Surrogate-model predictions

cubic CaF2, Cu_i-F_i pair by estimated HSE06 -> binding energy (positive if they attract) (between neutral defects) 6.86 eV
anatase TiO2, Cu on Ti's site next to interstitial Na by ML-predicted HSE06 -> binding energy associated with Cu_Ti(-3) + Na_i(+1) → Cu_Ti–Na_i(-2) 0.69 eV
zinc-blende GaAs, Be on the Ga sublattice with the Ta_Ga substitutional defect as its nearest neighbour by ML-estimated HSE06 -> binding energy when E_F lies at the valence band's top 0.52 eV
HfO2 (Pca21), nearest-neighbor pair of Ta at a Hf site and In at a Hf site by surrogate HSE06 -> energy lowering upon pairing, In_Hf(-1) + Ta_Hf(-4) → In_Hf–Ta_Hf(-5) -0.38 eV
wurtzite ZnO, B_Zn-F_O complex by ML-estimated HSE06 -> binding energy, neutral complex from neutral partners -0.25 eV
3C-SiC, Zn-on-C substitution with O at a site normally held by C as its nearest neighbour by ML-HSE06 -> binding energy, neutral complex from neutral partners 3.93 eV
rutile GeO2, S on O's site next to Sb on Ge's site by ML-HSE06 -> binding energy (positive if they attract) (Fermi level at the valence band's top) -1.32 eV
wurtzite AlN, Al on N's site next to B on Al's site by ML-estimated HSE06 -> binding energy (positive if they attract) (Fermi level at mid-gap) 2.49 eV
zinc-blende CdTe (F-43m), interstitial cadmium beside magnesium at a cadmium site by surrogate HSE06 -> defect-pair binding energy for Mg_Cd(0) + Cd_i(0) → Mg_Cd–Cd_i(0) 0.19 eV
zinc-blende SiGe (F-43m), Sc on Si's site next to interstitial vanadium (V, which isn't a vacancy), an ordered alloy by surrogate HSE06 -> pair binding energy for neutral defects (energy released on pairing) 1.57 eV
h-BN (P63/mmc), Ba substituting for B paired with substitutional C on the N site at nearest-neighbour distance by estimated HSE06 -> pair binding energy for a Fermi level at the valence band's top 2.26 eV
rutile SnO2, complex of the Nb_Sn substitutional defect and Li at a site normally held by Sn at nearest-neighbour separation by ML-predicted HSE06 -> fixed-charge binding energy (q = -1) 1.68 eV
wurtzite GaN, Zr_Ga substitutional defect and Sc on the Ga sublattice side by side by ML-HSE06 -> neutral binding energy 0.09 eV
2H-MoS2, first-neighbour pair formed by Se at a site normally held by S and a single Na interstitial by ML-estimated HSE06 -> neutral-state association energy -0.06 eV
diamond-cubic Ge (Fd-3m), F_Ge-Ni_i complex by surrogate HSE06 -> binding energy with pair and constituents neutral 0.81 eV
diamond, complex of substitutional Si on the C site and F at a site normally held by C at nearest-neighbour separation by ML-predicted HSE06 -> binding energy (positive if they attract) (Fermi level at the conduction band's bottom) 3.18 eV